Estimates for ideal, clean interfaces

formula  theory  remark  work of separation [J/m²]
P-4m2 AlInAs2(100) [zincblende (110)] on R-3m NaHF2(01-12)  ML-r2SCAN+rVV10  -  0.7
cubic YPd3(100)/tetragonal Mo2B(211) stack  ML-r2SCAN+rVV10  -  3.76
cubic LaSn3(100)/cubic TiW(100) [bcc (100)] stack  ML-r2SCAN+rVV10  -  3.24
tetragonal NbP(103)/cubic AlP(110) stack  ML-r2SCAN+rVV10  this method failed a lab check: work of separation  1.14
stannite-type Cu2CdSnTe4(001)/tetragonal Ba3TiS5(001) stack  ML-r2SCAN+rVV10  -  0.72
La(111) on Pd2Si(10−11) (Fe2P structure)  ML-r2SCAN+rVV10  this method has passed no lab check, and failed one on pairs that react  3.03
tetragonal TiSb2(110)/orthorhombic SiS2(100) stack  ML-r2SCAN+rVV10  this method failed a lab check: work of separation  0.39
hexagonal Nb2AlC(10-10)/trigonal SiO2(10-10) stack  ML-r2SCAN+rVV10  this method failed a lab check: work of separation  1.95
scheelite-type CaZnF4(101)/orthorhombic CaBr2(110) stack  ML-r2SCAN+rVV10  -  0.68
Al3Sc(111) on PbWO4(001) (scheelite structure)  ML-r2SCAN+rVV10  this method failed a lab check: a work of adhesion's change between two substrates  1.09
Mn5Si3-type Ti5Si3(10-11)/β-Co(111) stack  ML-r2SCAN+rVV10  -  4.09
orthorhombic Ru2Si(100)/cubic LaCd(110) stack  ML-r2SCAN+rVV10  -  3.64
cubic V3Si(110)/B35 CoSn(0001) stack  ML-r2SCAN+rVV10  -  4.95
P4/mmm MnIr(112) on P63/mmc NiSb(10-10)  ML-r2SCAN+rVV10  -  2.85
orthorhombic Ir2Si(100)/hexagonal YGa2(10-11) stack  ML-r2SCAN+rVV10  -  3.74
face-centered cubic Au(110)/rhombohedral SrZrN2(10-14) stack  ML-r2SCAN+rVV10  this method failed a lab check: work of separation  1.47